Estimates, from a fitted model

# ML-estimated band gap [electron volts]; ML-estimated formation energy [eV/atom]; ML-estimated Debye temperature θ_D [K]; ML-estimated fusion temperature [kelvin]; ML-estimated mean atomic volume [Å³]
La0.94Sm0.06Sc3B4O12 | 6.2, -3.4, 550, 1776, 11.03
KS6ScSe2 | 2.0, -0.8, 210, 748, 25.4
Cu2Sn0.44Si0.56S3 | 1.6, -0.50, 310, 1168, 18.74
GaInNi2O5 | 2.8, -1.7, 480, 1997, 10.74
Nb4S15Sr5 | 1.5, -1.6, 280, 1435, 22.6
Sr0.04Ca0.96F2 | 11.2, -4.2, 500, 1613, 13.69
Cu0.06Fe0.94AgS2 | 0.77, -0.39, 230, 1116, 20.6
CoSe4SiTl2 | 1.5, -0.47, 160, 986, 26.0
Gd1.99Sm0.01O2Se | 3.6, -3.5, 340, 2313, 17.94
Pd0.95Cu0.05Cl2 | 1.9, -0.64, 160, 658, 23.2
Bi1.1In0.9Se3 | 0.9, -0.45, 170, 977, 27.2
LiSe2Tb | 2.6, -1.9, 250, 1662, 23.5
CuHf4O10Sr | 3.1, -3.4, 390, 2231, 12.26
As4Ga2Sr3 | 1.1, -1.0, 260, 1485, 26.7
CsS10P2B3 | 3.5, -0.62, 230, 786, 23.2
NaInSe1.36S0.64 | 2.6, -1.0, 240, 1113, 23.3
BaCdS4Si | 3.7, -1.4, 240, 1387, 25.3
ClO4Y3 | 5.8, -3.8, 410, 2399, 16.32
Sn0.28O0.19Pb0.72Se0.81 | 0.37, -0.59, 170, 1101, 26.6
Cs4TlTe2I13 | 1.5, -0.9, 100, 797, 44.8
Sr3F3BiS2.7Se0.3 (C2/m) | 1.7, -2.6, 270, 1403, 21.3
P2Cu3I4O14 | 2.5, -1.2, 260, 853, 14.89
Mg2Sn0.95Si0.05S4 (Pnma) | 2.7, -1.2, 330, 1369, 21.7
RbBa1.96Sr0.04P5O15 | 7.6, -2.8, 340, 1252, 14.93